Machine-learning estimates, not calculations

{"compound": "monoclinic ZrO2", "space_group": "P21/c", "system": "C_Zr-O_i pair", "method": "estimated HSE06", "remark": "shallow levels aren't counted", "transition level above valence band (-4/-6) [eV]": 5.19}
{"compound": "Si-I", "system": "1NN complex of Te occupying one Si site with the Cl_Si substitutional defect", "method": "surrogate HSE06", "remark": "shallow levels aren't counted", "transition level above valence band (+2/+1) [eV]": 0.47}
{"compound": "Hf0.5Zr0.5O2 in hafnia's polar orthorhombic form, with Hf and Zr in alternate (001) planes", "system": "missing Hf atom beside a P atom occupying a Hf site", "method": "estimated HSE06", "remark": "shallow levels aren't counted", "position of the +1/0 level above the VBM [eV]": 1.46}
{"compound": "cubic Sc2O3", "space_group": "Ia-3", "system": "complex of Mg substituting for Sc and interstitial Cr", "method": "estimated HSE06", "remark": "shallow levels aren't counted", "thermodynamic 0/-1 level above the valence band [eV]": 4.57}
{"compound": "cubic Y2O3", "space_group": "Ia-3", "system": "complex of one F atom in an interstitial position and substitutional Ni on the Y site at nearest-neighbour separation", "method": "surrogate HSE06", "remark": "shallow levels aren't counted", "transition level for -2/-3 relative to the VBM [eV]": 4.84}
{"compound": "low quartz (SiO2)", "system": "Nb_Si substitution beside Hf replacing a Si atom", "method": "surrogate HSE06", "remark": "shallow levels aren't counted", "transition level above valence band (+1/0) [eV]": 4.46}
{"compound": "wurtzite AlN", "system": "Ga on the Al sublattice as a nearest neighbour of interstitial Co", "method": "ML-estimated HSE06", "remark": "shallow levels aren't counted", "0/-1 thermodynamic level (from VBM) [eV]": 5.04}
{"compound": "α-SnO", "system": "extra, interstitial Mn atom next to a Sn atom at an interstitial site", "method": "ML-estimated HSE06", "remark": "shallow levels aren't counted", "position of the +3/+1 level above the VBM [eV]": 0.24}
{"compound": "wurtzite GaN", "space_group": "P63mc", "system": "interstitial F beside a N vacancy", "method": "surrogate HSE06", "remark": "shallow levels aren't counted", "+2/0 charge-state transition energy above the VBM [eV]": 1.19}
{"compound": "zinc-blende GaAs", "system": "S on the As site beside a F atom occupying an As site", "method": "ML-HSE06", "remark": "shallow levels aren't counted", "transition level above valence band (+1/-1) [eV]": 1.03}
{"compound": "B1 MgO", "system": "Cu in place of one Mg atom paired with an extra, interstitial Cu atom", "method": "estimated HSE06", "remark": "shallow levels aren't counted", "+3/+2 level, VBM-referenced [eV]": 0.32}
{"compound": "2H-MoS2", "system": "Re-on-Mo substitution paired with the K_i defect at nearest-neighbour distance", "method": "ML-predicted HSE06", "remark": "shallow levels aren't counted", "transition level for +1/0 relative to the VBM [eV]": 1.42}
{"compound": "monoclinic HfO2", "space_group": "P21/c", "system": "La on Hf's site next to interstitial vanadium (V, which isn't a vacancy)", "method": "ML-predicted hybrid DFT (HSE06)", "remark": "shallow levels aren't counted", "ε(+3/+2) − E_v [eV]": 0.13}
{"compound": "3C-SiC", "space_group": "F-43m", "system": "nearest-neighbour pair of the P-on-Si substitution and the Cl-on-C substitution", "method": "surrogate HSE06", "remark": "shallow levels aren't counted", "transition level above valence band (+2/+1) [eV]": 2.04}
{"compound": "Cu2O", "space_group": "Pn-3m", "system": "nearest-neighbor pair of interstitial cobalt and a Te_O substitution", "method": "ML-estimated HSE06", "remark": "shallow levels aren't counted", "transition level above valence band (+2/+1) [eV]": 0.51}
{"compound": "diamond-cubic Ge", "space_group": "Fd-3m", "system": "C on the Ge site paired with Te on the Ge site", "method": "estimated HSE06", "remark": "shallow levels aren't counted", "transition level above valence band (+2/+1) [eV]": 0.37}